Surrogate-model predictions

{"compound": "BN", "space_group": "F-43m", "system": "interstitial H next to interstitial vanadium (V, which isn't a vacancy)", "method": "ML-estimated hybrid DFT (HSE06)", "remark": "shallow levels aren't counted", "charge-state transition level (0/-) referenced to the VBM [eV]": 5.6}
{"compound": "ZnGaInO4", "space_group": "P2/m, no. 10", "system": "substitutional Al on the Ga site paired with substitutional Sr on the In site, an ordered alloy", "method": "ML-estimated hybrid DFT (HSE06)", "remark": "shallow levels aren't counted", "charge-state transition level (+/0) referenced to the VBM [eV]": 0.21}
{"compound": "α-quartz SiO2", "space_group": "P3221", "system": "F on O's site next to interstitial Na", "method": "ML-predicted hybrid DFT (HSE06)", "remark": "shallow levels aren't counted", "charge-state transition level (2+/0) referenced to the VBM [eV]": 3.79}
{"compound": "GaN", "system": "substitutional P on the N site paired with an interstitial Mn atom", "method": "ML-hybrid DFT (HSE06)", "remark": "shallow levels aren't counted", "charge-state transition level (2+/+) referenced to the VBM [eV]": 1.6}
{"compound": "o-HfO2", "space_group": "Pca2_1, no. 29", "system": "substitutional Ca on the Hf site paired with an interstitial H atom", "method": "ML-estimated hybrid DFT (HSE06)", "remark": "shallow levels aren't counted", "charge-state transition level (2+/+) referenced to the VBM [eV]": 0.5}
{"compound": "baddeleyite (ZrO2)", "system": "substitutional La on the Zr site paired with substitutional Re on the Zr site", "method": "estimated hybrid DFT (HSE06)", "remark": "shallow levels aren't counted", "charge-state transition level (2+/+) referenced to the VBM [eV]": 2.35}
{"compound": "ZrHfO4", "space_group": "Pc, no. 7", "system": "substitutional In on the Hf site paired with a Hf self-interstitial, an ordered alloy", "method": "surrogate hybrid DFT (HSE06)", "remark": "shallow levels aren't counted", "charge-state transition level (3-/4-) referenced to the VBM [eV]": 5.57}
{"compound": "2H-WSe2", "system": "substitutional Ba on the W site paired with substitutional Ga on the W site", "method": "ML-hybrid DFT (HSE06)", "remark": "shallow levels aren't counted", "charge-state transition level (0/-) referenced to the VBM [eV]": 0.33}
{"compound": "α-Al2O3", "space_group": "R-3c", "system": "Ca on Al's site next to interstitial O", "method": "estimated hybrid DFT (HSE06)", "remark": "shallow levels aren't counted", "charge-state transition level (-/3-) referenced to the VBM [eV]": 4.65}
{"compound": "4H-SiC", "space_group": "P63mc", "system": "Sc on Si's site next to Se on C's site", "method": "surrogate hybrid DFT (HSE06)", "remark": "shallow levels aren't counted", "charge-state transition level (+/0) referenced to the VBM [eV]": 2.96}
{"compound": "α-quartz GeO2", "system": "substitutional Nb on the Ge site paired with substitutional Te on the O site", "method": "estimated hybrid DFT (HSE06)", "remark": "shallow levels aren't counted", "charge-state transition level (+/0) referenced to the VBM [eV]": 4.42}
{"compound": "2H-MoS2", "system": "substitutional Mg on the Mo site paired with substitutional Na on the Mo site", "method": "surrogate hybrid DFT (HSE06)", "remark": "shallow levels aren't counted", "charge-state transition level (-/2-) referenced to the VBM [eV]": 0.84}
{"compound": "α-CaF2", "system": "substitutional Y on the Ca site paired with an interstitial N atom", "method": "surrogate hybrid DFT (HSE06)", "remark": "shallow levels aren't counted", "charge-state transition level (0/2-) referenced to the VBM [eV]": 9.22}
{"compound": "rhombohedral AlLaO3", "system": "substitutional Mn on the Al site paired with substitutional Sr on the La site", "method": "ML-hybrid DFT (HSE06)", "remark": "shallow levels aren't counted", "charge-state transition level (2+/+) referenced to the VBM [eV]": 0.3}
{"compound": "diamond cubic Si", "space_group": "Fd-3m", "system": "Ga on Si's site next to Re on Si's site", "method": "ML-estimated hybrid DFT (HSE06)", "remark": "shallow levels aren't counted", "charge-state transition level (+/0) referenced to the VBM [eV]": 0.94}
{"compound": "beta-Ga2O3", "space_group": "C2/m, no. 12", "system": "substitutional Ti on the Ga site paired with an interstitial Cr atom", "method": "ML-hybrid DFT (HSE06)", "remark": "shallow levels aren't counted", "charge-state transition level (4+/3+) referenced to the VBM [eV]": 0.98}
{"compound": "rutile TiO2", "system": "substitutional S on the O site paired with substitutional Te on the O site", "method": "ML-estimated hybrid DFT (HSE06)", "remark": "shallow levels aren't counted", "charge-state transition level (6+/4+) referenced to the VBM [eV]": 1.17}
{"compound": "bixbyite In2O3", "system": "substitutional W on the In site paired with an interstitial Cr atom", "method": "estimated hybrid DFT (HSE06)", "remark": "shallow levels aren't counted", "charge-state transition level (2+/+) referenced to the VBM [eV]": 2.48}
{"compound": "ZnO", "system": "substitutional Mg on the Zn site paired with substitutional Ni on the Zn site", "method": "ML-estimated hybrid DFT (HSE06)", "remark": "shallow levels aren't counted", "charge-state transition level (+/0) referenced to the VBM [eV]": 0.28}
{"compound": "zinc-blende GaP", "space_group": "F-43m", "system": "O on P's site next to interstitial K", "method": "estimated hybrid DFT (HSE06)", "remark": "shallow levels aren't counted", "charge-state transition level (2+/0) referenced to the VBM [eV]": 0.87}
{"compound": "zinc-blende ZnS", "space_group": "F-43m, no. 216", "system": "interstitial Be atom paired with an interstitial Be atom", "method": "ML-predicted hybrid DFT (HSE06)", "remark": "shallow levels aren't counted", "charge-state transition level (4+/2+) referenced to the VBM [eV]": 1.24}
{"compound": "cubic Y2O3", "space_group": "Ia-3", "system": "Hf on Y's site next to interstitial Co", "method": "ML-predicted hybrid DFT (HSE06)", "remark": "shallow levels aren't counted", "charge-state transition level (3+/2+) referenced to the VBM [eV]": 2.05}
{"compound": "CuAu-I ordered GaInAs2", "space_group": "P-4m2, no. 115", "system": "substitutional Ag on the In site paired with substitutional O on the As site, an ordered alloy", "method": "ML-predicted hybrid DFT (HSE06)", "remark": "shallow levels aren't counted", "charge-state transition level (0/-) referenced to the VBM [eV]": 0.12}
{"compound": "CdTe", "system": "substitutional F on the Te site paired with an interstitial H atom", "method": "ML-estimated hybrid DFT (HSE06)", "remark": "shallow levels aren't counted", "charge-state transition level (2+/0) referenced to the VBM [eV]": 0.84}
{"compound": "GaAs", "system": "interstitial Li atom paired with an interstitial N atom", "method": "ML-predicted hybrid DFT (HSE06)", "remark": "shallow levels aren't counted", "charge-state transition level (+/0) referenced to the VBM [eV]": 0.19}
{"compound": "C", "space_group": "Fd-3m", "system": "Al on C's site next to interstitial Cl", "method": "surrogate hybrid DFT (HSE06)", "remark": "shallow levels aren't counted", "charge-state transition level (-/2-) referenced to the VBM [eV]": 4.99}
{"compound": "AlN", "system": "substitutional K on the Al site paired with substitutional Zn on the Al site", "method": "surrogate hybrid DFT (HSE06)", "remark": "shallow levels aren't counted", "charge-state transition level (+/0) referenced to the VBM [eV]": 0.72}
{"compound": "diamond-cubic Ge", "space_group": "Fd-3m", "system": "S on Ge's site next to Ti on Ge's site", "method": "ML-estimated hybrid DFT (HSE06)", "remark": "shallow levels aren't counted", "charge-state transition level (2+/+) referenced to the VBM [eV]": 0.2}
{"compound": "tetragonal rutile SnO2", "system": "O vacancy paired with an interstitial Li atom", "method": "ML-hybrid DFT (HSE06)", "remark": "shallow levels aren't counted", "charge-state transition level (3+/+) referenced to the VBM [eV]": 1.97}
{"compound": "Si2N2O", "space_group": "Cmc21", "system": "Fe on Si's site next to Y on Si's site", "method": "ML-hybrid DFT (HSE06)", "remark": "shallow levels aren't counted", "charge-state transition level (-/2-) referenced to the VBM [eV]": 2.4}